Estimates for ideal, clean interfaces

1. chalcopyrite CuInTe2 (001) covered by cubic Sc3InN (100): ML-estimated r2SCAN+rVV10 (remark: this method failed a lab check: work of separation) work of separation 2.23 J/m²
2. cubic MgTe2 (110) covered by cubic FeNi3 (110): ML-estimated r2SCAN+rVV10 (remark: this method failed a lab check: work of separation) work of separation 2 J/m²
3. orthorhombic MoO3 (100) covered by orthorhombic Bi2TeO5 (100): ML-estimated r2SCAN+rVV10 work of separation 0.32 J/m²
4. Bi (0001)/Mo2B (101): ML-estimated r2SCAN+rVV10 (remark: this method has passed no lab check, and failed one on pairs that react) work of separation 1.89 J/m²